Estimated by a model fitted to DFT

We ran ML-estimated r²SCAN+rVV10 on a cubic NaCl(100)/orthorhombic Pb2OClF(111) junction and found that its work of separation (WoS) is 0.31 J/m².

We ran ML-estimated r²SCAN+rVV10 on a D019 Ti3Al(0001)/tetragonal CaO2(001) junction (remark: this method failed a lab check: work of separation) and found that its work of separation (WoS) is 8.88 J/m².

We ran ML-estimated r²SCAN+rVV10 on a CsCl-type HoRh(110)/orthorhombic TcP3(100) junction (remark: this method failed a lab check: work of separation) and found that its work of separation (WoS) is 2.84 J/m².

When C2/m Nb6C5(11-1) on R-3c TeO3(01-12) is calculated with ML-estimated r²SCAN+rVV10 (remark: this method failed a lab check: work of separation), the work of separation (WoS) is 5.68 J/m².

We ran ML-estimated r²SCAN+rVV10 on Cccm SrGa2Te4(110) on Pnnm RuSb2(010) and found that its work of separation (WoS) is 0.86 J/m².

We ran ML-estimated r²SCAN+rVV10 on an orthorhombic PdSi(101)/cubic Mo3Si(100) junction and found that its work of separation (WoS) is 3.85 J/m².

When an orthorhombic CsCuO(100)/trirutile-type MgTa2O6(101) junction is calculated with ML-estimated r²SCAN+rVV10, the work of separation (WoS) is 1.08 J/m².

We ran ML-estimated r²SCAN+rVV10 on a tetragonal Si3Ge(210) [diamond structure (310)]/tetragonal BiOI(001) junction and found that its work of separation (WoS) is 0.38 J/m².

We ran ML-estimated r²SCAN+rVV10 on a cubic ScAl3(100)/pyrite-type PdAs2(110) junction and found that its work of separation (WoS) is 2.37 J/m².

When a cubic LaH2(111)/tetragonal MoO2(001) junction is calculated with ML-estimated r²SCAN+rVV10, the work of separation (WoS) is 2.3 J/m².

When a cubic ScS(100)/face-centered cubic Au(111) junction is calculated with ML-estimated r²SCAN+rVV10, the work of separation (WoS) is 1.85 J/m².

When P63/mmc TaS2(0001) on R-3m Bi2Te2S(0001) is calculated with ML-estimated r²SCAN+rVV10 (remark: this method failed a lab check: work of separation), the work of separation (WoS) is 0.3 J/m².

When a trigonal PtSe2(0001)/hexagonal ScAl3C3(0001) junction is calculated with ML-estimated r²SCAN+rVV10 (remark: this method failed a lab check: work of separation), the work of separation (WoS) is 1.36 J/m².

When Pnma Ni2Ge(100) on P-6m2 NbN(10-11) is calculated with ML-estimated r²SCAN+rVV10, the work of separation (WoS) is 3.74 J/m².

When Ba(110) on La2SiO5(−101) (X1 oxyorthosilicate structure) is calculated with ML-estimated r²SCAN+rVV10 (remark: this method failed a lab check: a work of adhesion's change between two substrates), the interfacial cleavage energy is 0.7 J/m².

When a TiAl(101) coating on Nb2O5(100) (B-type pentoxide type) is calculated with ML-estimated r²SCAN+rVV10 (remark: this method failed a lab check: a work of adhesion's change between two substrates), the interfacial cleavage energy is 2.07 J/m².